Machine-learning estimates, not calculations

{"compound": "I4/mcm RbN3(101) on Immm LiC(101)", "method": "ML-estimated r2SCAN+rVV10", "work of separation [J/m²]": 0.4}